Surrogate-model predictions

surrogate HSE06 gives Be on the Al sublattice as a nearest neighbour of one In atom in place of a host Al atom in alpha-Al2O3 in R-3c (remark: shallow levels aren't counted) a (+2/+1) level measured from the valence band maximum of 0.32 eV.